Compound  Symmetry  Functional  Result
W2Mo8ZnAl8Ba  P2/m, no. 10  ML-r2SCAN  elastic modulus c12 78 GPa
Ge4Pd15Pt5  C2/m, no. 12  ML-r2SCAN  LSPR quality factor −ε′/ε″ (λ = 633 nm) 0.42